Estimated by a model fitted to DFT

[ML-predicted r2SCAN+rVV10] Cmcm NiB(010) on P6/mmm AlB2(10-12): work per unit area to separate the interface into two free surfaces = 3.08 J/m^2
[ML-predicted r2SCAN+rVV10] Pm-3m HfRu(111) grown on I4_1md NbAs(101): work per unit area to separate the interface into two free surfaces = 3.64 J/m^2
[ML-predicted r2SCAN+rVV10] Na(110)/NiSi2(110) (fluorite structure) (remark: this method has passed no lab check, and failed one on pairs that react): reversible work per unit area to separate the interface into two free surfaces = 1.37 J/m^2
[ML-predicted r2SCAN+rVV10] P63/mmc Er(10-11) on P2/c MgWO4(010) (remark: this method failed a lab check: work of separation): work per unit area to separate the interface into two free surfaces = 2.22 J/m^2
[ML-predicted r2SCAN+rVV10] Pnma Pt3Ge2(100) grown on I4/mmm NbGa3(101): work per unit area to separate the interface into two free surfaces = 3.1 J/m^2
[ML-predicted r2SCAN+rVV10] R-3m NaInS2(10-14) grown on R-3m NaYS2(10-14): work per unit area to separate the interface into two free surfaces = 1.14 J/m^2
[ML-predicted r2SCAN+rVV10] I4_1md NbAs(103) grown on R-3m RbSmO2(10-14) (remark: this method failed a lab check: work of separation): work per unit area to separate the interface into two free surfaces = 0.95 J/m^2
[ML-predicted r2SCAN+rVV10] Pm-3m TiIr3(111) grown on P-3m1 La2O2Se(0001) (remark: this method failed a lab check: work of separation): work per unit area to separate the interface into two free surfaces = 1.55 J/m^2
[ML-predicted r2SCAN+rVV10] P-4m2 HgCdTe2(100) [zincblende (110)] grown on R3c BiAlO3(11-20): work per unit area to separate the interface into two free surfaces = 0.56 J/m^2
[ML-predicted r2SCAN+rVV10] Pm-3m CoGa(110) grown on Pbam Bi2Al4O9(100) (remark: this method failed a lab check: work of separation): work per unit area to separate the interface into two free surfaces = 0.45 J/m^2
[ML-predicted r2SCAN+rVV10] I4/mmm NbPd3(101) grown on Pnma GdScO3(110) (remark: this method failed a lab check: work of separation): work per unit area to separate the interface into two free surfaces = 2.51 J/m^2
[ML-predicted r2SCAN+rVV10] Pm-3m Pd3Sn(100) on Fm-3m Co2FeAl(111): work per unit area to separate the interface into two free surfaces = 3.46 J/m^2
[ML-predicted r2SCAN+rVV10] Fm-3m Pd(110) grown on Pnma Ru4Si3(001): work per unit area to separate the interface into two free surfaces = 4 J/m^2
[ML-predicted r2SCAN+rVV10] Fd-3m LaRh2(100) grown on Pm-3m YZn(100): work per unit area to separate the interface into two free surfaces = 3.38 J/m^2
[ML-predicted r2SCAN+rVV10] Pm-3m KMnF3(111) grown on Pnma LaInO3(110): work per unit area to separate the interface into two free surfaces = 1.86 J/m^2
[ML-predicted r2SCAN+rVV10] Sr(001)/TiO2-ended SrTiO3(001) (cubic perovskite structure) (remark: this method failed a lab check: a work of adhesion's change between two substrates): reversible work per unit area to separate the interface into two free surfaces = 1.94 J/m^2